Output of a DFT surrogate for materials that may not exist (not simulated directly).

formula	space group	method	maximum plasma frequency [eV]
tetragonal Ca2Rh4GeP3	P-4m2	ML-r²SCAN	4.33
tetragonal V4Mo3Al	P4/mmm	ML-r²SCAN	4.23
rhombohedral MnInTeS4	R3m	ML-r2SCAN+rVV10	1.81
Cu2AlGe3	Amm2	ML-r²SCAN	7.22
monoclinic MnPd2Au6	C2/m	ML-r2SCAN+rVV10	5.63
tetragonal Zr2Ni2IrPtPd2	P-4m2	ML-r²SCAN	3.82
Sr2Al3SnPd3Pt	P-4m2	ML-r²SCAN	5.46
monoclinic CaScTiAs3Pd	P2_1/c	ML-r²SCAN	1.69